Within ML-r2SCAN, Ba at infinite dilution in platinum (Pt) is found to have a heat of solution ΔH_sol from the pure element of 1.43 eV.

Within ML-r2SCAN, As at infinite dilution in elemental magnesium (Mg) (space group I41/amd) is found to have a heat of solution ΔH_sol from the pure element of -0.95 eV.